# Estimates from a network trained on simulations for materials that may not exist

We ran ML-r2SCAN+rVV10 on ZnCuS3 in P2_1/c, no. 14 and found that its shear modulus G is 27.9 GPa. We ran ML-r²SCAN on Ru3Pa2Ba8O22 in Pmma, no. 51 and found that its shear modulus G is 46.9 GPa. When ZnTaN2 in P21/m is calculated with ML-r2SCAN+rVV10, the shear modulus G is 79 GPa. When Rh2Ir2Al13 in P4_2/nmc, no. 137 is calculated with ML-r²SCAN, the shear modulus G is 67 GPa.